{"formula": "AgGaTeO", "sg": "Cc", "xc": "ML-HSE06", "high-frequency dielectric constant ε_∞": 6.83}
{"formula": "ScLaN2", "sg": "R-3m", "xc": "ML-r2SCANh", "high-frequency dielectric constant ε_∞": 9.3}
{"formula": "KMgTiZn7SbO13", "sg": "P-1", "xc": "ML-r2SCANh", "high-frequency dielectric constant ε_∞": 3.60}
{"formula": "Li3Ag4CuGa4In8S20", "sg": "I-4", "xc": "ML-r2SCAN", "electronic contribution to the dielectric constant from r2SCAN": 6.47}
{"formula": "La2InBi12SbS24", "sg": "P2_1/c", "xc": "ML-r2SCAN", "electronic contribution to the dielectric constant from r2SCAN": 10.4}
{"formula": "Cs3Np3At2I18Br", "sg": "R-3m", "xc": "ML-r2SCAN", "high-frequency dielectric constant ε_∞": 5.55}
{"formula": "MgTlInSe4", "sg": "I-4", "xc": "ML-HSE06", "high-frequency dielectric constant ε_∞": 6.53}
{"formula": "MnP2O7", "sg": "P-3m1", "xc": "ML-r2SCAN+U and HSE06", "high-frequency dielectric constant ε_∞": 3.67}
{"formula": "K2Si3O6(O2)", "sg": "C2/m", "xc": "ML-r2SCAN0", "high-frequency dielectric constant ε_∞": 2.33}
{"formula": "Gd4Se4O11", "sg": "P-3", "xc": "ML-PBEsol+U, on the structure from r2SCAN", "high-frequency dielectric constant ε_∞": 4.37}
{"formula": "Cu2Si3O7", "sg": "R-3", "xc": "ML-HSE06, on the structure from r2SCAN", "ion-clamped dielectric constant from the HSE06 hybrid functional": 2.75}
{"formula": "LiLuO2", "sg": "I41/amd", "xc": "ML-HSE06", "high-frequency dielectric constant ε_∞": 3.48}